Al2Ge2O7 (11-1) covered by Ag3Sn (100) | ML-r2SCAN+rVV10 (remark: this method failed a lab check) | interfacial work of separation 0.58 J/m²
I41md NbP(001) on R-3m Ba2NF(01-12), fit 2 | ML-r2SCAN+rVV10 (remark: this method failed a lab check) | interfacial work of separation 1.35 J/m²
MoSe2 (0001) covered by CuSe2 (010) | ML-r2SCAN+rVV10 (remark: this method failed a lab check) | interfacial work of separation 0.31 J/m²
hexagonal CdS (11-20) covered by Re (0001) | ML-r2SCAN+rVV10 (remark: this method failed a lab check) | interfacial work of separation 1.84 J/m²
SrTiO3 (100) covered by LaNi2 (100), coincidence cell 2 | ML-r2SCAN+rVV10 (remark: this method failed a lab check) | interfacial work of separation 2.59 J/m²
In4Sn3O12 (001) covered by cubic PbTiO3 (110) | ML-r2SCAN+rVV10 (remark: this method failed a lab check) | interfacial work of separation 1.68 J/m²
c-BN (100) covered by LiF (100) | ML-r2SCAN+rVV10 (remark: this method failed a lab check) | interfacial work of separation 1.01 J/m²
BaWO4 (001) covered by Au (111) | ML-r2SCAN+rVV10 (remark: this method failed a lab check) | interfacial work of separation 0.51 J/m²
Cr (100) covered by SrGa4O7 (100) | ML-r2SCAN+rVV10 (remark: this method failed a lab check) | interfacial work of separation 2.77 J/m²
Y3Ge4 (001) covered by Cr3C2 (001) | ML-r2SCAN+rVV10 (remark: this method failed a lab check) | interfacial work of separation 3.06 J/m²
Ga2AsP (112) [zincblende (110)] covered by BaMg2Bi2 (10-11) | ML-r2SCAN+rVV10 (remark: this method failed a lab check) | interfacial work of separation 0.53 J/m²
Ta2N (0001) covered by Sn (100), coincidence cell 3 | ML-r2SCAN+rVV10 (remark: this method failed a lab check) | interfacial work of separation 3.30 J/m²
TiSi2 (001) [Fddd] covered by HfS2 (0001) | ML-r2SCAN+rVV10 (remark: this method failed a lab check) | interfacial work of separation 0.82 J/m²
I4/mmm Hf3Te2(001) on P63mc BeO(10-10) | ML-r2SCAN+rVV10 (remark: this method failed a lab check) | interfacial work of separation 0.34 J/m²
rhombohedral Ga2O3 (0001) covered by Bi2O2Se (101) | ML-r2SCAN+rVV10 (remark: this method failed a lab check) | interfacial work of separation 1.09 J/m²
Fm-3m RbF(100) on P-3m1 Ag2SrSe2(0001), fit 3 | ML-r2SCAN+rVV10 (remark: this method failed a lab check) | interfacial work of separation 0.47 J/m²